Estimated by a model fitted to DFT

- Hf0.5Zr0.5O2 in hafnia's polar orthorhombic form, with Hf and Zr in alternate (001) planes, Ag_Hf substitutional defect and a single C atom replacing Zr on neighbouring sites: ML-HSE06 (remark: shallow levels aren't counted) transition level above valence band (0/-1) 1.11 eV